These calculated values have been blurred a little, so none is exact.

If you need the acceptor level (−/0) above Ev for Ca on Al's site next to Zn on Al's site in α-Al2O3 (R-3c), approximate r²SCAN gives 0.68 eV.
The approximate HSE data give the transition level (3−/−) above Ev for N on O's site next to Sr on Hf's site in HfZrO4 (Pc, an ordered alloy) as 2.33 eV.
This section concerns a vacant O site complexed with a vacant O site (Va_O–Va_O) in monoclinic ZrO2 (P2_1/c), whose transition level (3+/4+) above Ev in approximate PBE0 is about 4.0 eV.
In the case of an interstitial H atom complexed with Zr on the Al site (H_i–Zr_Al) in α-Al2O3 (R-3c), the double acceptor level (2−/−) above Ev from approximate PBE0 is 8.48 eV.
The acceptor level (−/0) above Ev that approximate r²SCAN assigns to a vacant Ge site (Va_Ge) in zinc-blende SiGe (ordered alloy) (remark: v_Ge(0) can rearrange into a lower defect; v_Ge(-1) can rearrange into a lower defect) is -0.1 eV.
In the case of the C self-interstitial complexed with a substitutional S atom (C_i–S_C) in cubic diamond (C) (remark: the host may rearrange around S_C–C_i(0); the host may rearrange around S_C–C_i(-1)), the acceptor level (−/0) above Ev from approximate HSE is about 4.6 eV.
For the double acceptor level (2−/−) above Ev of Hf on Al's site next to Zn on Al's site in wurtzite AlN (P63mc) (remark: at or just beyond a band edge in HSE06), approximate r²SCAN yields 5.58 eV.
